Machine-learning estimates for real and hypothetical materials (not simulated directly):

Within ML-r2SCAN+rVV10 with HSE06 band edges, the CuAlSe2(110)/SrS2(112) heterojunction, fit 3 is found to have a valence band step from SrS2 to CuAlSe2 of -0.05 eV.